Estimated by a model fitted to DFT

Oxygen incorporated on the fluorine sublattice paired with zirconium incorporated on the calcium sublattice in CaF2 in Fm-3m was studied in estimated HSE, where its pair binding energy (neutral pair from neutral constituents, > 0 is attractive) equals 4.67 eV.
Fluorine incorporated on the oxygen sublattice paired with iron incorporated on the zirconium sublattice in HfZrO4 in Pc (an ordered alloy) was studied in ML-predicted HSE, where its pair binding energy (F_{O}^0 + Fe_{Zr}^-3 ⇌ (F_{O}–Fe_{Zr})^-3, > 0 is attractive) equals 0.75 eV.
Within ML-predicted HSE, a hafnium antisite on the silicon site paired with the carbon interstitial in hafnon (HfSiO4) is found to have a pair binding energy (Hf_{Si}^0 + C_{i}^+4 ⇌ (Hf_{Si}–C_{i})^+4, > 0 is attractive) of 0.6 eV.
Phosphorus incorporated on the carbon sublattice paired with the potassium interstitial in 4H-SiC was studied in ML-predicted HSE, where its pair binding energy (p-type limit, E_F = E_v, > 0 is attractive) equals -0.35 eV.
Within ML-predicted HSE, barium incorporated on the hafnium sublattice paired with lanthanum incorporated on the hafnium sublattice in m-HfO2 is found to have a pair binding energy (Fermi level at the host's own trapped hole's level, > 0 is attractive) of 0.12 eV.
Copper incorporated on the aluminum sublattice paired with fluorine incorporated on the arsenic sublattice in B3 AlAs was studied in estimated HSE, where its pair binding energy (Cu_{Al}^-2 + F_{As}^+2 ⇌ (Cu_{Al}–F_{As})^0, > 0 is attractive) equals 2.24 eV.
Within ML-estimated HSE, arsenic incorporated on the oxygen sublattice paired with an oxygen self-interstitial in alpha-Al2O3 in R-3c is found to have a pair binding energy (neutral pair from neutral constituents, > 0 is attractive) of 1.52 eV.
Within ML-predicted HSE, the hydrogen interstitial paired with the manganese interstitial in Si-I is found to have a pair binding energy (H_{i}^-1 + Mn_{i}^+1 ⇌ (H_{i}–Mn_{i})^0, > 0 is attractive) of 1.9 eV.
Within ML-estimated HSE, Ga on Si's site next to S on Ge's site in zinc-blende SiGe in F-43m (an ordered alloy) is found to have a pair binding energy (Ga_{Si}^-1 + S_{Ge}^+2 ⇌ (Ga_{Si}–S_{Ge})^+1, > 0 is attractive) of 1.19 eV.
Rhenium incorporated on the gallium sublattice paired with the gallium vacancy in hexagonal GaN was studied in estimated HSE, where its pair binding energy (Re_{Ga}^+2 + V_{Ga}^-1 ⇌ (Re_{Ga}–V_{Ga})^+1, > 0 is attractive) equals 2.4 eV.
Within ML-HSE, lanthanum incorporated on the zirconium sublattice paired with tungsten incorporated on the zirconium sublattice in monoclinic ZrO2 is found to have a pair binding energy (La_{Zr}^-1 + W_{Zr}^-1 ⇌ (La_{Zr}–W_{Zr})^-2, > 0 is attractive) of 0.01 eV.
Within ML-HSE, a substitutional tellurium impurity paired with the lithium interstitial in C in Fd-3m is found to have a pair binding energy (n-type limit, E_F = E_c, > 0 is attractive) of 2.89 eV.
Indium incorporated on the zinc sublattice paired with the sodium interstitial in zincite (ZnO) was studied in surrogate HSE, where its pair binding energy (In_{Zn}^+1 + Na_{i}^+1 ⇌ (In_{Zn}–Na_{i})^+2, > 0 is attractive) equals -0.48 eV.
Within estimated HSE, germanium incorporated on the lanthanum sublattice paired with molybdenum incorporated on the lanthanum sublattice in hexagonal La2O3 in P-3m1 is found to have a pair binding energy (Ge_{La}^-1 + Mo_{La}^+1 ⇌ (Ge_{La}–Mo_{La})^0, > 0 is attractive) of 0.56 eV.
Within estimated HSE, chlorine incorporated on the oxygen sublattice paired with fluorine incorporated on the oxygen sublattice in cubic Y2O3 in Ia-3 is found to have a pair binding energy (neutral pair from neutral constituents, > 0 is attractive) of 0.62 eV.
Within estimated HSE, yttrium incorporated on the gallium sublattice paired with the vanadium interstitial in cubic GaAs is found to have a pair binding energy (Y_{Ga}^0 + vanadium_{i}^+1 ⇌ (Y_{Ga}–vanadium_{i})^+1, > 0 is attractive) of 0.26 eV.